Values estimated by a neural network for possibly hypothetical materials

* TiF4Zn3 (I4/mmm): ML-r²SCAN (remark: probably metallic, and in good metals electrons carry most of the heat) minimum lattice thermal conductivity 0.84 W/(m K)
* MgPtSi (I41/a): ML-r²SCAN (remark: probably metallic, and in good metals electrons carry most of the heat) minimum lattice thermal conductivity 0.739 W/(m K)
* Sc3AuSe (Pbca): ML-r²SCAN (remark: probably metallic, and in good metals electrons carry most of the heat) minimum lattice thermal conductivity 0.719 W/(m K)
* ScGa3O6 (P-1): ML-r²SCAN minimum lattice thermal conductivity 1.62 W/(m K)
* Li2Sr2Nb3O10 (I4/mmm): ML-r²SCAN (remark: probably metallic, and in good metals electrons carry most of the heat) minimum lattice thermal conductivity 1.53 W/(m K)
* wurtzite lithium chloride: ML-r²SCAN minimum lattice thermal conductivity 0.686 W/(m K)
* Sb4Mg3In (P4/mmm): ML-r²SCAN (remark: probably metallic, and in good metals electrons carry most of the heat) minimum lattice thermal conductivity 0.434 W/(m K)
* V2IrC (R-3m): ML-r²SCAN (remark: probably metallic, and in good metals electrons carry most of the heat) minimum lattice thermal conductivity 1.54 W/(m K)